These calculated values have been blurred a little, so none is exact

According to approximate hybrid DFT (HSE06), B(Si)-Va(C) in 3C-SiC (space group F-43m, No. 216) (remark: at or just beyond a band edge in HSE06) has an ε(+/0) − E_v of 2.32 eV. According to approximate hybrid DFT (HSE06), C(N)-Sn(Ga) in wurtzite GaN (space group P6_3mc, No. 186) has a complex binding energy (neutral defects, positive if bound) of 3.02 eV.